Estimates, from a fitted model

# ML-estimated lattice constant c [ångströms]; ML-estimated formation enthalpy [eV/atom]
Ba1 Eu1 Fe1 Ni1 O5 (space group P4mm, no. 99): 8.0 -2.43
As2 Hf1 Sr1 (space group P4/nmm, no. 129): 15.9 -1.21
H30 Mo1 N6 O24 P6 (space group R-3, no. 148): 11.0 -1.26
Cr1 Sb1 Te3 (space group R-3, no. 148): 20.4 -0.25
B3 Ca3 O14 Ta1 Ti2 (space group P321, no. 150): 5.7 -3.15
CsLiS (space group P4/nmm): 7.6 -1.42
Fe1 O6 Ta1 Zn2 (space group R3c, no. 161): 13.1 -2.22
Gd0.8Ce0.2Cu2Ge2 (space group I4/mmm, no. 139): 11.3 -0.54
PbSn0.11Ti0.89Fe0.002O3 (space group P4mm, no. 99): 4.60 -2.44
Ni2Mn1.39In0.61 (space group P4/mmm, no. 123): 4.58 -0.22
Cl1 H1 Pb1 (space group P4/nmm, no. 129): 8.5 -0.54
Ni3 P2 S8 (space group P-3m1, no. 164): 9.8 -0.43
Cs2BaMnTe2O8 (space group P-3): 12.2 -1.92
F1 Te1 Tm1 (space group R-3m, no. 166): 17.3 -2.79
In4MnTi (space group P6222): 5.3 -0.17
Li0.2Tl0.8Ni2S2 (space group I4/mmm): 13.0 -0.44
La1 Li1 S12 Sr2 Ti4 (space group I4/mcm, no. 140): 14.3 -1.79
Ba2MgS2Cu2O2 (space group I4/mmm): 15.8 -1.95
F3 Ge2 Lu3 Sr1 (space group P-62m, no. 189): 11.3 -2.52
Mg1 Si2 Tm2 (space group P4/mbm, no. 127): 3.90 -0.73
Ti0.84Nb0.16Se2 (space group P-3m1, no. 164): 8.5 -1.16
P2 Pt4 Yb1 (space group P4_2/mnm, no. 136): 4.99 -0.88
Ba1 Cu1 F1 P1 (space group P4/nmm, no. 129): 9.2 -1.94
benitoite-type BaTi(GeO3)3: 9.4 -2.45